formula	space group	method	remark	result
a-Ta0.74Hf0.26O2.37	-	ML-r²SCAN+rVV10	a learned potential made the glass	gravimetric density 7.99 g cm⁻³
rhombohedral AuV6	R-3	ML-GGA-PBEsol	-	electron-phonon resistivity at 300 K 55 μΩ cm
cubic Ag(111)/tetragonal MgGeP2(110) interface	-	ML-r²SCAN+rVV10	this method failed a lab check	work per unit area to separate the interface into two free surfaces 1.27 J m-2
orthorhombic Pt2CuAlLa2	Amm2	ML-r2SCAN meta-GGA	-	electron-phonon resistivity at 300 K 56 μΩ cm